We used a machine-learned model to estimate what the named method would give for every value below; these are not calculations or measurements. Some random noise has been added.

With exchange and correlation described by ML-predicted hybrid DFT (HSE06), the pair binding energy (isolated defects minus complex) for neutral pair from neutral constituents for substitutional In paired with substitutional H in Ge is about 1.13 eV.
For the E_bind for neutral pair from neutral constituents (isolated defects minus complex) of Ga on Si's site next to interstitial Zr in zinc-blende SiGe (F-43m, an ordered alloy), ML-predicted hybrid DFT (HSE06) yields 1.61 eV.
Within the ML-predicted hybrid DFT (HSE06) approximation, the interstitial trapping energy for a single Hf interstitial bound to the vacancy-centred Si3V cluster in diamond-cubic germanium (Fd-3m) (remark: all defects neutral) takes the value about 3.73 eV.
The binding energy (positive if they attract) (between neutral defects) obtained with ML-predicted hybrid DFT (HSE06) for substitutional Cl complexed with interstitial Cr in diamond-cubic germanium (#227) is 1.80 eV.
The binding energy E_b (energy cost of separating the pair) for neutral defects obtained with ML-predicted hybrid DFT (HSE06) for a complex of interstitial hydrogen and interstitial sulfur (H_i–S_i) in diamond-cubic Ge (No. 227) is about 0.45 eV.
Result for Sb at a substitutional site next to interstitial Ag in diamond cubic silicon (#227), ML-predicted hybrid DFT (HSE06) level, E_bind for neutral pair from neutral constituents (energy released on pairing): 0.0 eV.
The ML-predicted hybrid DFT (HSE06) number for the binding energy Eb for neutral defects (positive = bound) of Sb at the Si position paired with Au at the Si position in zinc blende SiGe (long-range-ordered alloy) is 1.39 eV.
When the silver–nickel complex (Ag_Si–Ni_i) in zincblende Si0.5Ge0.5 (an ordered alloy) is treated with ML-predicted hybrid DFT (HSE06), the E_bind (neutral defects, energy released on pairing) is about 1.38 eV.
Applied to a vacant site bordered by one S and one Ga in substitutional positions in diamond cubic Si (Fd-3m), ML-predicted hybrid DFT (HSE06) gives the total association energy (energy released when the vacancy and all dopants come together, all species neutral) as 4.11 eV.
The binding energy for neutral pair from neutral constituents (energy cost of separating the pair) for Ba on Si's site next to interstitial Zr in diamond cubic Si (Fd-3m), according to ML-predicted hybrid DFT (HSE06), is about 2.6 eV.
For a complex of one vacancy and four Se on adjoining lattice sites in α-germanium after capturing an extra Li atom between lattice sites, we find the ML-predicted hybrid DFT (HSE06) interstitial trapping energy (energy before capture minus energy after, neutral charge states throughout) to be 1.5 eV.
For a nearest-neighbor Ruᵢ–Taᵢ pair in diamond-cubic Ge (Fd-3m, #227), we find the ML-predicted hybrid DFT (HSE06) binding energy (neutral pair from neutral constituents, energy released on pairing) to be 1.4 eV.
The predicted association energy (neutral pair from neutral constituents, positive = bound) for Mo on Si's site next to Ta on Si's site in diamond cubic Si (Fd-3m), using ML-predicted hybrid DFT (HSE06), is 2.97 eV.
Question: For La on Si's site next to La on Si's site in diamond cubic Si (Fd-3m), what is the binding energy (positive if they attract) (between neutral defects) in ML-predicted hybrid DFT (HSE06)? Answer: 1.9 eV.
For N at a substitutional site next to Se at a substitutional site in diamond-cubic Ge (#227), we find the ML-predicted hybrid DFT (HSE06) binding energy (positive if they attract) (between neutral defects) to be about 2.1 eV.
When α-germanium containing Zn at an interstitial site attached to the vacancy-dopant cluster N2V is treated with ML-predicted hybrid DFT (HSE06), the sequential binding energy (energy with which the preformed neutral cluster holds one further neutral interstitial) is about 4.1 eV.
Evaluating the total binding energy (neutral cluster relative to all its separate neutral parts, positive if bound) for the vacancy-dopant cluster Al2ZnV in diamond cubic Si (#227) with ML-predicted hybrid DFT (HSE06) gives 4.1 eV.
System: a complex of ruthenium on a lattice site and nickel at an interstitial site in Si-I; functional: ML-predicted hybrid DFT (HSE06); E_b (neutral pair from neutral constituents, energy released on pairing): 1.46 eV.
